Machine-learning estimates, not calculations

- NdPt2(111)/Ta(111): ML-r2SCAN+rVV10 work of separation 4 J/m²
- SrTiO3(110)/InGaZnO4(11-20): ML-r2SCAN+rVV10 work of separation 1.1 J/m²
- Pt(001) on top of Zr-terminated SrZrO3(010): ML-r2SCAN+rVV10 (remark: this method failed a lab check: a work of adhesion's change between two substrates) work of separation 1.6 J/m²
- Zr(0001)/Sr2TiO4(110): ML-r2SCAN+rVV10 (remark: this method failed a lab check: work of separation) work of separation 2.2 J/m²
- W(110) on top of MoC(10−11): ML-r2SCAN+rVV10 (remark: this method has passed no lab check, and failed one on pairs that react) work of separation 4.8 J/m²
- Sc(0001) on top of LiTaO3(10−10): ML-r2SCAN+rVV10 (remark: this method failed a lab check: a work of adhesion's change between two substrates) work of separation 2.3 J/m²
- Ga2AsP(112) [zincblende (110)]/AlSb(110): ML-r2SCAN+rVV10 work of separation 0.8 J/m²
- Fd-3m LaPt2(111) on Pm-3m PrMg(110): ML-r2SCAN+rVV10 work of separation 2.2 J/m²
- Ti5Si3(10-10)/CrB(010): ML-r2SCAN+rVV10 work of separation 5.2 J/m²
- Fm-3m Co(110) on C2/c SrAl4O7(110): ML-r2SCAN+rVV10 (remark: this method failed a lab check: work of separation) work of separation 1.3 J/m²
- Pm-3m ScPt3(100) on P63/mmc Hf3Al3C5(0001): ML-r2SCAN+rVV10 work of separation 4.5 J/m²
- P21/m ZrS3(001) on P-3m1 Pr2O3(01-11): ML-r2SCAN+rVV10 work of separation 0.7 J/m²
- In(110)/Sn(100): ML-r2SCAN+rVV10 work of separation 0.9 J/m²
- Fm-3m Pt(100) on R-3m KYS2(10-14): ML-r2SCAN+rVV10 (remark: this method failed a lab check: work of separation) work of separation 1.7 J/m²
- PdSi(101)/PdGe(101): ML-r2SCAN+rVV10 work of separation 3.1 J/m²
- BaAg2(112)/MoSi2(101): ML-r2SCAN+rVV10 work of separation 2.2 J/m²